Estimates from a network trained on simulations for materials that may not exist (not first-principles results):

CaZnSe<sub>2</sub> [Pna2<sub>1</sub>], Ca antisite on the Zn site, in the growth that favours it most by ML-r2SCAN+rVV10 with HSE06 band edges (remark: further charges may be stable) -> formation energy (E<sub>F</sub> = E<sub>g</sub>/2) 0.62 eV
fcc Au, dilute-limit Ru incorporation by ML-r2SCAN -> enthalpy of solution from the pure element 1.41 eV
Hf<sub>3</sub>Te<sub>2</sub>(001)/InN(11-20) Schottky contact by ML-r2SCAN+rVV10 with HSE06 band edges (remark: this method failed a lab check) -> electron Schottky barrier -0.52 eV
HfB2 on Si(110) by ML-r2SCAN with HSE06 band edges (remark: this method failed a lab check) -> electron Schottky barrier 0.44 eV
Rh(111) on top of Ta-terminated TaN(0001) (ε-TaN structure) by ML-r2SCAN+rVV10 (remark: this method failed a lab check) -> separation work 6.54 J/m2
glassy (ZrO<sub>2</sub>)<sub>0.5</sub>(Sc<sub>2</sub>O<sub>3</sub>)<sub>0.19</sub>(HfO<sub>2</sub>)<sub>0.31</sub> by ML-r2SCAN+rVV10 (remark: a learned potential made the glass) -> mass density ρ<sub>m</sub> 6.15 g cm⁻³
(20-21) RaFeTeO<sub>6</sub> surface [P312], from the bulk band edges by ML-r2SCAN+U -> ionization potential (IP) 5.90 eV
C<sub>13</sub>H<sub>17</sub>SiO<sub>2</sub>Se [P-1] by ML-r2SCAN+rVV10 -> formation energy -0.21 eV/atom
In<sub>0.8125</sub>Ga<sub>0.1875</sub>As<sub>0.6875</sub>P<sub>0.3125</sub>/Si<sub>0.34375</sub>Ge<sub>0.625</sub>Sn<sub>0.03125</sub>, coherently strained to (110)-oriented GaAs by ML-HSE06 + spin-orbit coupling (remark: this method failed a lab check) -> ΔE<sub>v</sub> (first layer relative to the second layer) -0.18 eV
Ba<sub>3</sub>PbRuO<sub>6</sub> [R-3c], Ba_Pb + Pb_Ba antisite pair, charge: 0 by ML-r2SCAN -> close anti-site pair energy 0.76 eV
AlInFe<sub>2</sub>O<sub>6</sub> [R3] by ML-r2SCAN -> formation energy -2.08 eV/atom
Lu<sub>2</sub>MgBe<sub>2</sub>Ge<sub>2</sub>O<sub>10</sub> [P2<sub>1</sub>] by ML-r2SCAN -> modulus of elasticity in shear 78 GPa
BaZnV₂O₇ [P2₁/c, No. 14] by ML-r2SCAN (remark: without LO-TO splitting) -> highest-frequency Γ mode without LO–TO splitting 977 1/cm
monolayer arsenene on Bi(01-12) by ML-r2SCAN+rVV10 -> unrelaxed separation energy per unit area 0.34 J/m2
Li<sub>3</sub>MgZn<sub>3</sub>Si<sub>7</sub>Au<sub>4</sub> [C2/c] by ML-r2SCAN -> K<sub>0</sub> 88 GPa
YGa<sub>2</sub>(10-11)/BP(111)B Schottky contact by ML-r2SCAN+rVV10 with HSE06 band edges (remark: this method failed a lab check) -> electron Schottky barrier 1.11 eV
a-Si₀.₆₇Hf₀.₂Zr₀.₁B₀.₀₃Ox by ML-r2SCAN with HSE06's shift (remark: a learned potential made the glass; this method failed a lab check) -> predicted optical band gap E<sub>g</sub> from the Tauc plot 5.99 eV
(101) La<sub>2</sub>PtCu surface [P4/mmm] by ML-r2SCAN -> surface energy 0.87 J/m2
Ti₃Co₃TeAu₄O₈ [P4/mmm, no. 123] by ML-r2SCAN -> K<sub>0</sub> 145 GPa
amorphous Zr69N31 oxynitride with 31% N by ML-r2SCAN+rVV10 (remark: a learned potential made the glass) -> formation energy relative to the pure elements -2.64 eV/atom
PtS<sub>2</sub> [P-3m1], I-for-S substitution, in the growth that favours it most by ML-r2SCAN+rVV10 with HSE06 band edges (remark: further charges may be stable) -> formation energy (E<sub>F</sub> = E<sub>g</sub>/2) 2.18 eV
K<sub>2</sub>NaLiMo<sub>6</sub>Se<sub>8</sub> [P-1], Na vacancy defect by ML-DD-RSH-CAM (remark: further charges may be stable) -> E(0/-) - E<sub>VBM</sub> 0.14 eV
a-ZrO<sub>2</sub> covered by Al<sub>3</sub>Mn by ML-r2SCAN (remark: a learned potential made the glass; this method failed a lab check) -> effective work function 3.61 eV
SrGe<sub>4</sub>Te<sub>6</sub>O<sub>19</sub> [P1] by ML-r2SCAN+U -> effective hole mass 4.8 mₑ
Pb<sub>3</sub>Bi<sub>2</sub>Se<sub>6</sub> [R-3m] by ML-HSE06 -> predicted E<sub>gap</sub> 0.79 eV
LiGe<sub>3</sub>SbSe<sub>5</sub> [R3m] by ML-r2SCAN (remark: without LO-TO splitting) -> highest-frequency Γ mode without LO–TO splitting 277 1/cm
crystalline Be3Ru on amorphous HfO2 by ML-r2SCAN (remark: a learned potential made the glass; this method failed a lab check) -> effective work function 3.87 eV
MnRhGe4 [I4/mcm], (001) surface by ML-r2SCAN -> electron work function 4.27 eV
Ta<sub>2</sub>AlC(0001)/BP(110) Schottky contact by ML-r2SCAN+rVV10 with HSE06 band edges (remark: this method failed a lab check) -> electron Schottky barrier 1.06 eV
KMgAl<sub>3</sub>TiSi<sub>2</sub>O<sub>12</sub> [C2] by ML-r2SCAN -> effective hole mass 7.1 mₑ
Ta<sub>4</sub>NbVN<sub>10</sub> [P-1] by ML-DD-RSH-CAM -> predicted E<sub>gap</sub> 1.81 eV
R-3m RbDyS2(10-11) on Fd-3m MgAl2O4(100) by ML-r2SCAN+rVV10 (remark: this method failed a lab check) -> ideal work of separation (W<sub>sep</sub>) 1.32 J/m2